# Properties predicted by machine learning

Q: What does ML-r2SCAN give for Hf4Zn5Ag2Ru (I4/mmm)?
A: The R at λ = 633 nm is 55.8 %.

Q: What does ML-r2SCAN give for Al3CuGe2Nb3 (No. 189)?
A: The R at λ = 633 nm is 52.6 %.

Task: estimate the ML-r2SCAN result for Ga2LaNi4Zn (No. 166).
Answer: R at λ = 633 nm 64.2 %

Q: What does ML-r2SCAN give for Ba4MgSc (No. 123)?
A: The R at λ = 633 nm is 50.8 %.

Q: What does ML-r2SCAN give for EuMn2Ni2 (No. 70)?
A: The R at λ = 633 nm is 53.9 %.

Q: What does ML-r2SCAN give for As2CoHf (No. 129)?
A: The R at λ = 633 nm is 57.7 %.

Q: What does ML-r2SCAN give for Ag9In2Mg (No. 123)?
A: The R at λ = 633 nm is 86.5 %.

Q: What does ML-r2SCAN give for Hf2Ni3Ga4 (C2/m)?
A: The R at λ = 633 nm is 52.5 %.

Task: estimate the ML-r2SCAN result for CrGa2Ir2ZnZr2 (No. 115).
Answer: R at λ = 633 nm 49.5 %

Q: What does ML-r2SCAN give for NiOScY2 (No. 123)?
A: The R at λ = 633 nm is 46.0 %.

Task: estimate the ML-r2SCAN result for Mn4Rh5Zn (No. 123).
Answer: R at λ = 633 nm 55.8 %

Task: estimate the ML-r2SCAN+rVV10 result for AlAu4Y5 (No. 123).
Answer: R at λ = 633 nm 52.2 %

Q: What does ML-r2SCAN give for Ni3PdY4 (No. 166)?
A: The R at λ = 633 nm is 49.1 %.

Q: What does ML-r2SCAN give for In4N3Sc10 (No. 139)?
A: The R at λ = 633 nm is 51.0 %.

Q: What does ML-r2SCAN give for Ag2Ga3Mg8 (No. 65)?
A: The R at λ = 633 nm is 70.9 %.

Q: What does ML-r2SCAN give for BaNi8Sn2 (No. 12)?
A: The R at λ = 633 nm is 60.2 %.

Q: What does ML-r2SCAN give for AgGa2Y2 (No. 127)?
A: The R at λ = 633 nm is 49.2 %.

Q: What does ML-r2SCAN give for InSr6Zn5 (No. 65)?
A: The R at λ = 633 nm is 59.7 %.

Task: estimate the ML-r2SCAN result for Hf2RhZn (Fm-3m).
Answer: R at λ = 633 nm 52.3 %

Q: What does ML-r2SCAN give for Ba2GaIr2 (No. 71)?
A: The R at λ = 633 nm is 47.1 %.

Q: What does ML-r2SCAN+rVV10 give for Ga4La5P (No. 87)?
A: The R at λ = 633 nm is 50.5 %.

Q: What does ML-r2SCAN give for Hf5N6Ta (No. 12)?
A: The R at λ = 633 nm is 88.5 %.

Task: estimate the ML-r2SCAN result for Au14Mo (No. 136).
Answer: R at λ = 633 nm 72.4 %

Q: What does ML-r2SCAN give for BaAu2Al2 (I4/mmm)?
A: The R at λ = 633 nm is 66.0 %.